Machine-learning estimates, not calculations

- HoAs(100) [Fm-3m] on top of ThSe$_{2}$(100) [Pnma]: estimated r²SCAN+rVV10 (remark: this method failed a lab check: work of separation) work of separation (WoS) 0.58 J m-2
- Nd$_{2}$O$_{3}$(0001) [P-3m1] on top of MgGeAs$_{2}$(110) [I-42d]: estimated r²SCAN+rVV10 work of separation (WoS) 1.04 J m-2